# Predictions of a model fitted to DFT for real and hypothetical materials (not first-principles results)

When the zinc oxide (0001̄)–erbium dihydride interface is calculated with ML-r²SCAN with HSE06 band edges (remark: this method failed a lab check; 4f levels left out), the electron injection barrier is -0.01 eV.
We ran ML-r²SCAN+D3 on a-Ga₄Si₂Sb₂₀Se₆S₆₈ (at.%) (remark: a learned potential made the glass) and found that its predicted electronic band gap ignoring tail states is 1.42 eV.
When the (001) surface of CsKPt (Pnma) is calculated with ML-r²SCAN+rVV10, the VBM depth below vacuum is 2.51 eV.
When Zn₂PdSr₃ (Pnma, orthorhombic) is calculated with ML-DFT (r2SCAN), the predicted VBM–CBM gap is 0.00 eV.
When I41/a HfGeO4(001) on Fm-3m KCl(100) is calculated with ML-r²SCAN+rVV10 (remark: this method failed a lab check), the ideal work of separation is 0.35 J/m².
When Rh₃LaC (Pm3̄m, cubic) is calculated with ML-DFT (r2SCAN), the ΔE_f is -0.41 eV atom⁻¹.
We ran ML-DFT (r2SCAN) on Rb7PH22Pt7 (R3) (remark: without LO-TO splitting) and found that its top zone-centre optical mode is 2494 cm-1.
We ran ML-DFT (r2SCAN) on the (101̄) RhCoZr₂Sb₂ surface (Pm, monoclinic) and found that its adsorption energy E_ads of H at the r2SCAN level is -0.90 eV.
We ran ML-r²SCAN+rVV10 on monoclinic cobalt monogermanide (100) on rhombohedral LaCuO₂(011̄2) (remark: this method failed a lab check) and found that its ideal work of separation is 1.31 J/m².
We ran ML-r²SCAN with HSE06 band edges on O replacing P (OP) in MgP₂ (P4₃2₁2, tetragonal) (remark: further charges may be stable) and found that its acceptor ionization energy (0/-) is 1.32 eV.
We ran ML-r²SCAN with HSE06 band edges on the β-Ga₂O₃(2̄01)–TiCu₂Al interface (remark: this method failed a lab check) and found that its electron injection barrier is -0.22 eV.
We ran ML-r²SCAN+rVV10 on tetragonal titanium diantimonide (101) on tetragonal magnesium fluoride (110) (remark: this method failed a lab check) and found that its ideal work of separation is 0.53 J/m².